Estimated by a model fitted to DFT

Formula, Symmetry, System, Theory, Remark, Result
romarchite (SnO), -, oxygen-site nitrogen adjacent to the chromium interstitial, estimated DFT-HSE06, -, binding energy (positive if bound) for neutral defects 1.38 eV
Si, -, substitutional palladium adjacent to the oxygen interstitial, ML-estimated DFT-HSE06, -, binding energy (positive if bound) for (Pd_Si-O_i)× formed from Pd_Si× + O_i× 0.57 eV
LaAlO3, R-3c, "boron interstitial migration, rhombohedral, -1 charge state", surrogate DFT-r2SCAN, -, migration barrier 1.77 eV
baddeleyite (ZrO2), -, zirconium-site germanium adjacent to zirconium-site phosphorus, surrogate DFT-HSE06, shallow levels aren't counted, double donor level (2+/+) above E_v 0.61 eV